Rough figures, taken from calculations and perturbed at random

{"compound": "SrTiO3", "space_group": "I4/mcm", "system": "interstitially diffusing Ru in the +1 charge state, tetragonal, unpaired electrons: 1", "method": "approximate r2SCAN", "remark": "The search reached its limit of time before it had tried every likely hop, so a lower path is likelier than usual; The lowest form's or the saddle's largest moves, in the smaller cell and then in HSE06, add up to over 0.8 Å, so HSE06's value is less sure", "migration barrier (in all three dimensions) [eV]": 1.75}